{"formula": "Si0.09Te0.3Se0.61 glass", "xc": "ML-r2SCAN+rVV10", "remark": "a learned potential made the glass", "ΔEf [eV/atom]": -0.03}
{"formula": "silicon lithium oxynitride glass (Li/(Si+Li) = 0.36, N/(N+O) = 0.15)", "xc": "ML-r2SCAN with HSE06's shift", "remark": "a learned potential made the glass; this method failed a lab check", "predicted Tauc gap [eV]": 6.03}
{"formula": "Na2ZnGe2O6", "sg": "C2221", "xc": "ML-r²SCAN", "effective mass of holes [m0]": 5.0}
{"formula": "ZrMnCuSi2", "sg": "I-4m2", "xc": "ML-r²SCAN", "predicted Eg [eV]": 0.00}
{"formula": "Ba2Pd6AlB", "sg": "R-3m", "xc": "ML-r²SCAN", "shear modulus [GPa]": 25.7}
{"formula": "Fe5Al8 (0001)", "sg": "R-3m", "xc": "ML-r²SCAN", "O adsorption energy (r2SCAN) [eV]": -1.41}
{"formula": "Ni2Cu7 (01-18)", "sg": "R-3m", "xc": "ML-r²SCAN", "E_surf [J m-2]": 1.80}
{"formula": "ZrSnO4", "sg": "Cmmm", "case": "La atom occupying a Zr lattice site (LaZr)", "xc": "an ML model of the study of a defect (r2SCAN, against HSE06's band edges, with one trapped carrier's self-interaction removed)", "remark": "further charges may be stable", "ΔHf of the defect at EF = E_VBM + Eg/2 in its most favorable growth limit [eV]": 2.26}